Calculated results with some random noise added

| Formula | Space group | Case | Theory | Remark | Ε(-2/-4) referenced to the valence band edge [eV] |
|---|---|---|---|---|---|
| monoclinic HfO2 | P21/c | Sn atom occupying a Hf site beside Sn at a Hf site | approximate HSE06 | some electrons of Sn_Hf–Sn_Hf(-4) may be the host's own; the host may rearrange around Sn_Hf–Sn_Hf(-4) | 5.08 |